Output of a DFT surrogate for real and hypothetical materials (not calculations).

[ML-r2SCAN+rVV10] Pnnm OsAs2(010) deposited on Fm-3m SrO(100) (remark: this method failed a lab check): work of separation W_sep = 0.48 J/m^2
[ML-r2SCAN+rVV10] Pnnm CrB4(001) deposited on P63/mmc V2InN(0001) (remark: this method failed a lab check): work of separation W_sep = 5.24 J/m^2
[ML-r2SCAN+rVV10] C2/c Bi2Ti4O11(201) on I-42d CuGaS2(110), fit 2 (remark: this method failed a lab check): work of separation W_sep = 0.70 J/m^2
[ML-r2SCAN+rVV10] Im-3 IrP3(110) deposited on Fm-3m Cu(111) (remark: this method failed a lab check): work of separation W_sep = 2.52 J/m^2
[ML-r2SCAN+rVV10] Pm-3n Mo3Si(100) deposited on C2/c YNbO4(010) (remark: this method failed a lab check): work of separation W_sep = 1.46 J/m^2
[ML-r2SCAN+rVV10] Im-3m Nb(110) deposited on P21/m V2O5(001) (remark: this method failed a lab check): work of separation W_sep = 4.29 J/m^2
[ML-r2SCAN+rVV10] F-43m NdPdBi(110) deposited on Fd-3m MgAl2O4(110), lattice match 2 (remark: this method failed a lab check): work of separation W_sep = 1.25 J/m^2
[ML-r2SCAN+rVV10] Cmcm CaSO4(100) deposited on Fm-3m PbS(100) (remark: this method failed a lab check): work of separation W_sep = 0.33 J/m^2
[ML-r2SCAN+rVV10] Fm-3m SrF2(110) on P63/mmc AgAlO2(11-20), fit 2 (remark: this method failed a lab check): work of separation W_sep = 0.92 J/m^2
[ML-r2SCAN+rVV10] P42/mnm ZnF2(100) deposited on I-42d AgInS2(101) (remark: this method failed a lab check): work of separation W_sep = 0.73 J/m^2
[ML-r2SCAN+rVV10] Pmn21 Cu2MgSiS4(010) deposited on P63mc AlN(10-10) (remark: this method failed a lab check): work of separation W_sep = 1.05 J/m^2
[ML-r2SCAN+rVV10] P4132 Nb3Al2C(110) deposited on P21/c ZnAs2(100) (remark: this method failed a lab check): work of separation W_sep = 2.01 J/m^2
[ML-r2SCAN+rVV10] P-3m1 Ta2C(0001) deposited on Pm-3m NdHg(110) (remark: this method failed a lab check): work of separation W_sep = 3.06 J/m^2
[ML-r2SCAN+rVV10] Fd-3m NdPt2(111) deposited on Pnma Sb2Se3(100) (remark: this method failed a lab check): work of separation W_sep = 2.32 J/m^2
[ML-r2SCAN+rVV10] R-3m TlBiS2(0001) on P63/mmc Ru(10-11), fit 4 (remark: this method failed a lab check): work of separation W_sep = 1.75 J/m^2
[ML-r2SCAN+rVV10] P63/mmc Ti3Al(10-10) deposited on Pbcm PbO(100) (remark: this method failed a lab check): work of separation W_sep = 1.17 J/m^2
[ML-r2SCAN+rVV10] I4/mmm In(001) on P42/mnm GeO2(100), fit 2 (remark: this method failed a lab check): work of separation W_sep = 0.59 J/m^2
[ML-r2SCAN+rVV10] Pm-3m ScRh3(100) deposited on P42/mnm MgSb2O6(100) (remark: this method failed a lab check): work of separation W_sep = 3.13 J/m^2
[ML-r2SCAN+rVV10] C2/c Bi2Se3O10(11-1) deposited on P42/mnm FeF2(001) (remark: this method failed a lab check): work of separation W_sep = 0.73 J/m^2
[ML-r2SCAN+rVV10] I4/mcm AgAuF4(100) deposited on F-43m TiPtSn(110) (remark: this method failed a lab check): work of separation W_sep = 3.55 J/m^2
[ML-r2SCAN+rVV10] I41/amd LuPO4(100) on Fm-3m NiSi2(110) (remark: this method failed a lab check): work of separation W_sep = 0.77 J/m^2
[ML-r2SCAN+rVV10] P-6m2 LiPd(10-10) deposited on Fm-3m SnF3(110) (remark: this method failed a lab check): work of separation W_sep = 1.36 J/m^2
[ML-r2SCAN+rVV10] I41/amd WB(001) deposited on Fm-3m AgBr(100) (remark: this method failed a lab check): work of separation W_sep = 1.15 J/m^2
[ML-r2SCAN+rVV10] P-31c Ti6O(0001) on Pbam Bi2Al4O9(100) (remark: this method failed a lab check): work of separation W_sep = 3.54 J/m^2